Machine-learning estimates, not calculations

Within ML-HSE06, Nb on Hf's site next to interstitial vanadium (V, which isn't a vacancy) in HfO2 [Pca21] (remark: shallow levels aren't counted) is found to have a transition level ε(-3/-2) measured down from the CBM of 0.55 eV.